Read every value below as a machine-learned estimate of what the stated method would give, not as a calculation or measurement. Some random noise has been added.

The surrogate HSE06 result for the cluster binding energy (isolated neutral vacancy and dopants minus the neutral cluster) of a vacant site bordered by one Al and two Sb in substitutional positions in diamond-cubic Ge (Fd-3m) is 4.0 eV.
Within surrogate HSE06, the binding energy (positive if they attract) (between neutral defects) for a pair made of a substitutional nitrogen atom and nitrogen at an interstitial site in diamond-cubic germanium comes to 2.0 eV.
Estimated interstitial binding energy (relative to the existing neutral cluster and a distant neutral interstitial, positive if bound) for diamond-cubic germanium (Fd-3m) containing the O interstitial attached to a vacancy with four Sn on neighbouring lattice sites (surrogate HSE06): 1.58 eV.
Checked the surrogate HSE06 binding energy (positive = bound) for neutral defects for Ag on Si's site next to Hf on Si's site in diamond cubic Si (Fd-3m) and got 0.8 eV.
Surrogate HSE06 | the Nb_i-Zr_Ge associate in diamond-cubic Ge | binding energy (positive if they attract) (between neutral defects) | 1.4 eV
For an extra Nb atom between lattice sites attached to a single BV defect in Si-I (remark: all defects neutral), the stepwise interstitial binding energy at the surrogate HSE06 level of theory is 3.8 eV.
The value we adopt for the surrogate HSE06 incremental binding energy (separate cluster and interstitial minus the combined complex, all neutral) of an extra Pd atom between lattice sites held at a vacant site bordered by one Se in substitutional positions in Ge is about 2.8 eV.
The surrogate HSE06 prediction for the binding energy of the complex (isolated defects minus complex) for neutral defects of the As_Si-In_Si associate in zinc-blende SiGe (an ordered alloy) is 1.5 eV.
